Compound; Space group; System; Theory; Remark; Result
Nb9AsO25; I-4; -; ML-r2SCAN+U; -; E-modulus 198 GPa
monoclinic Y₂ZrO₅ (203̄) surface; C2/m; from the bulk band edges; ML-HSE06 hybrid DFT; -; electron affinity χ 1.70 eV
trigonal Ba₂Y₆AlIn₃Sn₁₂; P3m1; neutral Y vacancy, Y-rich conditions; ML-r2SCAN meta-GGA; -; unrelaxed formation energy E_f 3.20 eV
tetragonal Ca₄AuTi₃; P4/mmm; -; ML-r2SCAN meta-GGA; -; N(EF) 0.71 per eV per atom
orthorhombic Cs₂LiCaCl₅; Cmc2₁; -; ML-r2SCAN meta-GGA; -; r²SCAN bandgap excluding SOC 5.71 eV
orthorhombic Fr₃TiF₆; Immm; -; ML-r2SCAN+U; -; electron effective mass along c 5.5 m₀
rhombohedral Sr₆CaZr(BO₃)₆; R3̄; N substitutional on O, at the chemical potential limit most favorable to the defect; ML-r2SCAN with HSE06 band edges; further charges may be stable; formation energy E_f of the defect with charge +1 for a Fermi level at the top of the valence band 1.75 eV
monoclinic Na₃ThF₇; Cm; at T = 300 K; ML-r2SCAN meta-GGA; -; κL 1.15 W/(m K)
monoclinic Ag₄ThSe₄; C2/m; -; ML-HSE06 hybrid DFT; -; estimated direct band gap 1.58 eV
rhombohedral Rh₃Zn₄; R3̄; -; ML-r2SCAN meta-GGA; -; E-modulus 183 GPa
tetragonal Ba₅Na₂MgSiTe₅Se₄; I4̄2m; -; ML-r2SCAN+rVV10; -; hole effective mass along the c axis 1.27 m₀
Ca6MnAl3Sb5Se19; Cmc21; -; ML-r2SCAN+rVV10; -; largest phonon DOS gap 72 cm-1